At the ML-r2SCAN+U level, Fr4MnCl6 [P4/m] shows a F_vib including zero-point energy at 1000 K of -555 meV per atom.